Surrogate-model predictions

Q: What does ML-estimated r2SCAN+rVV10 give for the LaCu2(10-11)/Cu3Sn(001) interface?
A: The interfacial work of separation is 2.21 J m-2.

Task: estimate the ML-estimated r2SCAN+rVV10 result for the lanthanum tristannide (111)/lead iodide (0001) interface (remark: this method failed a lab check: work of separation).
Answer: interfacial work of separation 0.3 J m-2

Task: estimate the ML-estimated r2SCAN+rVV10 result for the AlGaAs2(100) [zincblende (110)]/InGaO3(11-20) interface.
Answer: interfacial work of separation 1.66 J m-2

Task: estimate the ML-estimated r2SCAN+rVV10 result for the dinickel boride (211)/niobium phosphide (001) interface.
Answer: interfacial work of separation 4.68 J m-2

Task: estimate the ML-estimated r2SCAN+rVV10 result for the CaGe2O5(010)/xenon difluoride (101) interface.
Answer: interfacial work of separation 0.42 J m-2

Q: What does ML-estimated r2SCAN+rVV10 give for P63mc Ru7B3(11-20) on P42/mnm SnO2(100) (remark: this method failed a lab check: work of separation)?
A: The interfacial work of separation is 2.57 J m-2.

Task: estimate the ML-estimated r2SCAN+rVV10 result for the Pt2Ge(10-11)/tin(100) interface.
Answer: interfacial work of separation 2.36 J m-2

Task: estimate the ML-estimated r2SCAN+rVV10 result for Fd-3m LuIr2(100) on Pm-3m FeNi3(100).
Answer: interfacial work of separation 4.07 J m-2

Q: What does ML-estimated r2SCAN+rVV10 give for Pm-3m RuAl(100) on I41/a BaAu2O4(110) (remark: this method failed a lab check: work of separation)?
A: The interfacial work of separation is 3.51 J m-2.

Q: What does ML-estimated r2SCAN+rVV10 give for the PrMg(110)/dihafnium silicide (001) interface?
A: The interfacial work of separation is 2.67 J m-2.

Q: What does ML-estimated r2SCAN+rVV10 give for Cmcm Nb2B3(010) on Amm2 La4O4Se3(100) (remark: this method failed a lab check: work of separation)?
A: The interfacial work of separation is 1.58 J m-2.

Q: What does ML-estimated r2SCAN+rVV10 give for the BaNb4O6(100)/copper gallium oxide (01-12) interface (remark: this method failed a lab check: work of separation)?
A: The interfacial work of separation is 2.05 J m-2.